Calculated results with some random noise added

approximate HSE06 run on monoclinic Ga2O3, nearest-neighbor pair of N substituting for O and Cl at an O site finished: binding energy associated with Cl_O(+1) + N_O(-1) → Cl_O–N_O(0) = 0.74 eV
approximate HSE06 run on h-BN (P63/mmc), B atom occupying a N site next to Si in place of one B atom finished: binding energy (positive if they attract) (between neutral defects) = 2.52 eV
approximate HSE06 run on bixbyite Y2O3, Zr_Y-V_O pair finished: charge-conserving binding energy for Zr_Y(+1) + v_O(+2) → Zr_Y–v_O(+3) = -0.31 eV
approximate HSE06 run on wurtzite AlN, Hf on Al's site next to Hf on Al's site finished: pair binding energy (Hf_Al(0) + Hf_Al(+1) → Hf_Al–Hf_Al(+1)) = 0.96 eV
approximate HSE06 run on monoclinic HfO2, Lu-on-Hf substitution paired with the Li interstitial at nearest-neighbour distance (remark: some electrons of Lu_Hf–Li_i(-1) may be the host's own) finished: pair binding energy at total charge -1 = 0.15 eV
approximate HSE06 run on Hf0.5Zr0.5O2 in hafnia's polar orthorhombic form, with Hf and Zr in alternate (001) planes, aluminum on the zirconium site next to a tantalum atom occupying a hafnium site finished: binding energy associated with Al_Zr(-1) + Ta_Hf(-1) → Al_Zr–Ta_Hf(-2) = 0.02 eV
approximate HSE06 run on InGaZnO4 (P2/m), Ga_Zn-Si_Ga pair, an ordered alloy finished: binding energy, neutral complex from neutral partners = -0.23 eV
approximate HSE06 run on α-Al2O3, single N atom replacing O as a nearest neighbour of substitutional C on the O site finished: defect-pair binding energy for C_O(-1) + N_O(-1) → C_O–N_O(-2) = -0.45 eV